## C10H8CdO6Se2 [Cmce]
ML-r2SCAN+rVV10 results
formation energy: -0.43 eV per atom

## Ni2SbTe2 [P63/mmc]
ML-DFT (r2SCAN) results
formation energy: -0.26 eV per atom

## LaCuTeS [P21/c]
ML-DFT (r2SCAN) results
mean lattice thermal conductivity with one isotope of each element at 300 K by the Boltzmann equation in r2SCAN: 1.75 W/(m K)

## hexagonal Ni3Mn2Si (10-13) surface [#194]
ML-DFT (r2SCAN) results
surface energy: 2.21 J/m²

## tetragonal LiRbS [#129]
ML-hybrid DFT (HSE06) results
electronic permittivity: 3.47

## a-Ge47Se30Te12La11
an ML model of a learned potential results
density: 5.10 g/cm³

## hexagonal Sn4Zr5 (10-10) surface [#193]
ML-RPBE results
adsorption energy of S by RPBE: -3.14 eV

## C2H9GeNO [Pnma]
ML-DFT (r2SCAN) results
electronic permittivity: 2.58

## a-Te62Al26As12
ML-r2SCAN with HSE06's shift results
remark: a learned potential made the glass; this method failed a lab check
estimated Tauc gap: 1.00 eV

## monoclinic Ga2BeGeO6 [#14]
ML-DFT (r2SCAN) results
mean lattice thermal conductivity with one isotope of each element at 300 K by the Boltzmann equation in r2SCAN: 9.3 W/(m K)

## orthorhombic Al3LiNaSbTe4 (101) surface [#38]
ML-r2SCAN+rVV10 results
surface energy: 0.47 J/m²

## monolayer PbI2 on Pd(111)
ML-r2SCAN+rVV10 results
unrelaxed work of separation: 1.11 J/m²

## rhombohedral Ta4Nb5C5N4 (01-12) surface [#166]
ML-DFT (r2SCAN) results
work function: 3.77 eV

## CuMoC2O4NH5 [P-1]
ML-DFT (r2SCAN) results
estimated band gap: 1.51 eV

## monoclinic InMgGeAs3 [#8], vacant As site
ML-hybrid DFT (HSE06) results
remark: further charges may be stable
transition level above valence band (+1/0): 0.42 eV

## PbZr0.25Sn0.75O3/La0.5Bi0.5ScO3 heterojunction, coherently strained to (001)-oriented LaInO3
an ML model of a dielectric-dependent hybrid with spin–orbit coupling results
remark: this method failed a lab check
hole barrier from the first layer into the second: -0.05 eV